Surrogate-model predictions

Formula & Space group & Case & Method & Remark & (3-/4-) thermodynamic transition level above the valence band edge [eV] \\
\hline
HfO₂ & Pca2₁, No. 29 & substitutional W impurity at the Hf site complexed with a substitutional Nb impurity at the Hf site (W(Hf)–Nb(Hf)) & surrogate hybrid DFT (HSE06) & shallow levels aren't counted & 5.24 \\